ML-PBEsol+U, on the structure from r²SCAN+U gives NiMnBi2O6 (nickel manganese bismuth oxide) (space group P2_1/c) an optical permittivity ε_opt of 10.